Approximate values: calculated results with some random noise added.

The predicted solute segregation energy ΔE_seg referenced to a bulk-like site in Si for tellurium substituted for germanium or silicon at the interface of Si0.75Ge0.25 grown on Si(001) (0.84×10¹⁴ per cm²) (remark: the alloy is an ordered stand-in), using approximate r²SCAN, is about 0.00 eV.
Within approximate r²SCAN+rVV10 with HSE06 band edges, the ΔEv (bottom layer relative to the top layer) for LaOCl on ZnPS3 (remark: this method failed a lab check: barrier for holes) comes to 1.8 eV.
Within the approximate HSE06 approximation, the metastable Ec − ε(-2/-1) for Al_B in hexagonal boron nitride (remark: some electrons of Al_B(-2) may be the host's own) takes the value 0.56 eV.
Result for cubic Si(100) grown on cubic BaO(100), approximate r²SCAN+rVV10 with HSE06 band edges level, ΔEc (film relative to the substrate): 0.58 eV.
For reference, the approximate HSE06 pairing energy for neutral pair from neutral constituents (energy cost of separating the pair) for the Si_Ga–Zn_Ga complex in beta-gallium(III) oxide (C2/m) is 3.56 eV.
